Task: estimate the ML-r²SCAN+rVV10 result for BaLaAuSe3 in Pnma.
Answer: formation energy -1.80 eV per atom

Task: estimate the ML-r²SCAN+rVV10 result for Bi(0001) on WC-ended W2C(110) (ζ-Fe2N structure) (remark: this method failed a lab check).
Answer: work of separation 1.62 J/m²